Neural-network predictions for known or invented materials (not first-principles results)

compound & symmetry & method & remark & result \\
\hline
Cu$_3$Te$_4$(11$\bar{2}$0) slab & R$\bar{3}$m & ML-r²SCAN+D4 & - & surface energy σ 0.4 J/m^2 \\
TlMoO$_4$ & P$\bar{3}$m1 & ML-r²SCANh & without LO-TO splitting & ω$_{max}$(Γ) 999 1/cm \\